# A fitted model's guesses for known or invented materials

ML-r2SCAN+rVV10 run on Cu(111) on VN(001) (rock salt structure) (remark: this method failed a lab check) finished: work of separation = 1.82 J/m²